# Properties predicted by machine learning for materials that may not exist (not first-principles results)

an ML model of a learned potential gives amorphous Y36Ta33Si31 oxynitride with 37% N a volumetric mass density of 5.8 g/cm³.
ML-r2SCAN+rVV10 with HSE06 band edges gives a cobalt disilicide (111) contact to 1L antimony telluride (remark: this method failed a lab check) an n-type SBH of 0.0 eV.